ML estimates for known or invented materials:

## CoNi₂Ga₃ [P4/mmm]
ML-r²SCAN results
shear modulus G: 66 GPa

## Y2Ti6AlZn28In3 [R-3m]
ML-r²SCAN results
shear modulus G: 62 GPa

## Y₃NiAg [C2/m]
ML-r²SCAN results
shear modulus G: 19.1 GPa

## BaMg₂Au₆ [Immm]
ML-r²SCAN results
shear modulus G: 19.9 GPa